Compound & Symmetry & System & Theory & Remark & Result \\
\hline
CdZn$_{4}$O$_{5}$ & I$\bar{4}$m2, #119 & Y dopant on a Cd site & ML-HSE06 & further charges may be stable & (0/+) charge transition level above the VBM 1.85 eV \\
Ba$_{2}$BiRh$_{3}$O$_{8}$ & R3m, #160 & - & ML-r2SCAN & - & total (electronic + ionic) dielectric constant 18.4 \\